rhombohedral Pb₃EuBr₈ [R3̄m] by ML-r2SCAN+rVV10 => effective mass of conduction electrons within the a–b plane 0.37 m₀